PtRu2S6 (space group Cmc21) was studied in ML-hybrid DFT (HSE06), where its predicted band gap Eg equals 1.09 eV.